Properties predicted by machine learning for known or invented materials

According to ML-r2SCANh, CaMg7Ga16Si8As32 (I-42m) has a formation enthalpy of -0.4 eV/atom.
According to ML-r2SCAN+rVV10 with HSE06 band edges, NdHg(110) (Pm-3m) on a Sr₄P₂O(001) (I4/mmm) substrate, coincidence cell 3 (remark: this method failed a lab check; 4f levels left out) has an electron barrier height of 0.2 eV.
According to ML-r2SCAN, Hf₇Zr₂₁Si₄N₃₂ (No. 225) has an orientation-averaged linear expansion coefficient α(300 K) of 7 10⁻⁶/K.
At the ML-r2SCAN+rVV10 with HSE06 band edges level, Bi(0001)/ZrSiO₄(100) shows an electron barrier height of 1.9 eV.
At the ML-r2SCAN level, the (131) surface of Ca4Ti3Sn3O16 (C222) shows a surface energy per unit area of 1.2 J m-2.
At the ML-r2SCAN level, K₃GdMgAl₂C₃O₁₃ (No. 2) shows a modulus of rigidity (G) of 38 GPa.
According to ML-r2SCAN, YTc on top of a-Al₂O₃ (remark: a learned potential made the glass; this method failed a lab check) has a Φm,eff of 3.4 eV.
At the ML-r2SCAN with HSE06 band edges level, the RhGa/GaN(000-1) interface (remark: this method failed a lab check) shows an electron barrier height of 1.4 eV.